| Compound | Space group | Case | Functional | Remark | Result |
|---|---|---|---|---|---|
| In0.5Ga0.5As–Si0.9375Ge0.0625 heterointerface on Si0.5625Ge0.4375(001) | - | - | ML-HSE06 + spin-orbit coupling | this method failed a lab check | VBO (first layer − the second layer) 0.46 eV |
| rhombohedral NaHoS2(0001)/hexagonal molybdenum diselenide (0001) interface | - | - | ML-r2SCAN+rVV10 with HSE06 band edges | 4f levels left out | VBO (film − the substrate) 0.75 eV |
| glassy Te34Se33Sb18Si15 | - | - | ML-r2SCAN+D3 | a learned potential made the glass | predicted bandgap without tail states 1.46 eV |
| Tc4Pb4IBr3O16 | F-43m, #216 | interstitial hydrogen (H_{i}) | ML-r2SCAN with HSE06 band edges | further charges may be stable | trap level E_t − E_v (+/0) 1.50 eV |
| interface between Ti3Cd and a-Al2O3, interfacial oxygen 4.5 nm⁻² | - | - | ML-r²SCAN | a learned potential made the glass | W_sep (unrelaxed) 2.52 J/m^2 |
| Co5Ca2 | C2/m | (112) surface | ML-r²SCAN | - | surface energy γ 1.13 J/m^2 |
| HgTe | Fm-3m | Te migration by the vacancy mechanism, charge: -2, path: the easiest | ML-HSE06 on a learned potential's paths | - | migration energy 0.77 eV |
| P63/mmc V2GaC(0001) on P21/c MoO2(10-1) | - | - | ML-r2SCAN+rVV10 | this method failed a lab check | work of separation (WoS) 4.04 J/m^2 |
| amorphous Hf42Y26Si21Zn11 oxynitride with 19% N | - | - | ML-r2SCAN+rVV10 | a learned potential made the glass | Young's modulus E 125 GPa |
| cubic beryllium sulfide (111)B covered by α-Ti3AlC2(0001), lattice match 2 | - | - | ML-r2SCAN+rVV10 | this method failed a lab check | work of separation (WoS) 2.75 J/m^2 |
| SrHfSb2 | R-3m, #166 | - | ML-r²SCAN | - | electron-phonon resistivity at 300 K 36.1 μΩ cm |
| nickel disilicide (110) contact to ML hafnium diselenide | - | - | ML-r2SCAN+rVV10 | - | W_ad (unrelaxed) 0.36 J/m^2 |